ErAs deposited on InGaAs2(110); ML-r²SCAN; areal energy density of the interface: 0.69 J/m^2
orthorhombic Pu2LiTe7 (plutonium lithium telluride) (space group Cmmm); ML-optB86b-vdW; ΔEf: -0.75 eV atom⁻¹
WS2(0001) with a CdBr2(0001) overlayer, fit 2; ML-r2SCAN+rVV10 (remark: this method failed a lab check); work of separation per unit area: 0.23 J/m^2
K2AcNpO6 (space group P21/c); ML-r²SCAN; directionally averaged lattice thermal conductivity κl at 300 K for a monoisotopic composition (Peierls–Boltzmann equation, r2SCAN): 1.74 W/mK
monoclinic Ba2VO(SO4)2 (space group C2/c); ML-r2SCAN+U; ΔEf: -2.50 eV atom⁻¹
triclinic Ag16ScAc15Se8O24 (space group P1), (1-32) surface plane; ML-r²SCAN; specific surface energy: 0.73 J/m^2
tetragonal Sc5Co2Pd4Ge2Sb3 (space group I-4m2), (001) surface plane; ML-r²SCAN; specific surface energy: 1.32 J/m^2
orthorhombic CaGaF5 (calcium gallium fluoride) (space group Pbcm), (010) surface plane; ML-r2SCAN+rVV10; valence band maximum below the vacuum level: 9.26 eV
amorphous tantalum-silicon (66 at.% Ta and 34 at.% Si); ML-r²SCAN (remark: a learned potential made the glass; the modulus is about 15% above a fully relaxed glass's); modulus of elasticity: 203 GPa
Ga2Sn2S5 (space group Pna21); ML-HSE06; estimated E_gap: 2.37 eV
Pm-3m TbHg(110) on P3121 BiPO4(10-10); ML-r2SCAN+rVV10 (remark: this method failed a lab check); work of separation per unit area: 2.08 J/m^2
melt-quenched amorphous Si31.8Y4.6La1.9O38.2N23.4; an ML model of a learned potential; ρ: 3.20 g/cc
orthorhombic LaCeN (lanthanum cerium nitride) (space group Cmmm), neutral N-site vacancy (V_N), nitrogen-rich environment; ML-r²SCAN; E_form: 3.81 eV
Ba3LaSiPd3 (space group R3m); ML-HSE06; estimated E_gap: 0.00 eV
orthorhombic Sr3InP3 (strontium indium phosphide) (space group Pnma), (100) surface plane, from the bulk band edges; ML-HSE06; valence band maximum below the vacuum level: 3.34 eV
CoAl(110)–YTaO4(−111) interface; ML-r2SCAN+rVV10 (remark: this method failed a lab check); interface separation energy: 1.09 J/m^2
P42/mnm SnO2(100) on Fm-3m LaSb(100); ML-r2SCAN+rVV10 (remark: this method failed a lab check); work of separation per unit area: 1.37 J/m^2
monoclinic Ag2CuScF7 (silver copper scandium fluoride) (space group C2/c); ML-r2SCAN+U; bulk modulus K: 64 GPa
film of crystalline Zr3WN4 on a-HfO2, with 4.5 O/nm² at the interface; ML-r²SCAN (remark: a learned potential made the glass; this method failed a lab check); effective work function: 4.21 eV
monoclinic Sb5Te5S2 (space group C2/m), (201) surface plane; ML-r²SCAN; specific surface energy: 0.12 J/m^2
hexagonal InP (indium monophosphide) (space group P63mc), S replacing P (S_P); ML-HSE06 (remark: further charges may be stable); transition level ε(+/0) measured from the VBM: 1.47 eV
MgV3As4 (space group P-3m1); ML-r²SCAN; shear modulus G: 59 GPa
melt-quenched amorphous Si-B-Ca-O (cation ratio Si:B:Ca = 75:22:3); ML-r²SCAN (remark: a learned potential made the glass); static k value: 3.97
amorphous Si51La31Mg18 oxide; ML-r²SCAN (remark: a learned potential made the glass); energy of formation: -3.22 eV atom⁻¹